Approximate values: calculated results with some random noise added.

When the In0.0625Al0.5Ga0.4375N/AlGaN (Al content 25%) heterojunction on a (0001) GaN substrate (remark: this method failed a lab check: barrier for holes) is treated with approximate HSE06 + SOC, the hole barrier from the first layer into the second is -0.2 eV.
Using approximate HSE, we find that the binding energy (positive if they attract) (between neutral defects) for a complex of interstitial H and a La substitutional on Hf in ferroelectric orthorhombic hafnia is 5.37 eV.
Estimated hole barrier from the first layer into the second for the GaAsSb (Sb content 62.5%)/GaAsSb (Sb content 50%) heterojunction on a (110) InP substrate (approximate HSE06 + SOC): 0.37 eV.
We report the approximate r²SCAN energy relative to the main interface site (as an interstitial, in the interface) for O as an interstitial at the interface of Si0.5Ge0.5 on Si(110) (1.19×10¹⁴ per cm²) (remark: the alloy is an ordered stand-in) as 0.0 eV.
Evaluating the segregation energy (from the interior of Si) for Ge on (110) Si with C substitution for either Ge or Si at the interface (0.8×10¹⁴ cm⁻²) with approximate r²SCAN gives -0.12 eV.
For the segregation energy (from the interior of GaAs) of Na in an interfacial interstitial site of the GaAs/Ge(001) heterostructure (1.55×10¹⁴ cm⁻²), approximate HSE yields -0.2 eV.
As for a complex of a Ti substitutional on Zr and a La substitutional on Zr in baddeleyite (zirconium dioxide), the binding energy (positive if they attract) (La_Zr(0) + Ti_Zr(0) → La_Zr–Ti_Zr(0)) with approximate PBE0 comes out at 0.90 eV.
For O in an interfacial interstitial site of the GaAs/Ge(110) heterostructure (1.46×10¹⁴ cm⁻²), we find the approximate r²SCAN segregation energy (from the interior of GaAs) to be about -0.7 eV.
Estimated metastable transition level below conduction band (+2/+1) for a complex of a Si substitutional on Al and a N substitutional on O in rhombohedral perovskite LAO (approximate HSE): 3.90 eV.
Our approximate r2SCAN+rVV10 with HSE06 band edges estimate of the electron barrier from the lower sheet into the upper for 1L-BN/1L-Mo0.5W0.5S2 is 2.66 eV.
For the valence offset (film less substrate) of Ge2Sb2Te5(0001) (P-3m1)/GaSe(0001) (P63/mmc), approximate r2SCAN+rVV10 with HSE06 band edges yields 0.56 eV.
For a system consisting of P63/mmc MoS2(0001) on Fm-3m CsF(100), the approximate r2SCAN+rVV10 with HSE06 band edges conduction offset (film less substrate) is -5.20 eV.
The value we adopt for the approximate r2SCAN+rVV10 with HSE06 band edges valence offset (film less substrate) of Sr3GeO(100) (Pnma)/As2S3(010) (P21/c) is 1.3 eV.
The approximate HSE transition level above valence band (+3/+1) for a complex of a S substitutional on O and a N substitutional on O in monoclinic gallium(III) oxide is 1.40 eV.
The approximate r²SCAN result for the transition level above valence band (+1/0) of a complex of an Y substitutional on Zr and a Ti substitutional on Hf in HZO (Pc, monoclinic, compositionally ordered alloy) (remark: the host may rearrange around Ti_Hf–Y_Zr(+1)) is -0.13 eV.
Within approximate r2SCAN+rVV10 with HSE06 band edges, the hole barrier from the lower sheet into the upper for 1L-Bi2Te2Se/1L-WSi2N4 (remark: this method failed a lab check: barrier for holes) comes to -0.3 eV.
For a system consisting of AuGa in contact with SiGe(110) (remark: this method failed its lab check), the approximate r2SCAN with HSE06 band edges hole barrier is -0.18 eV.
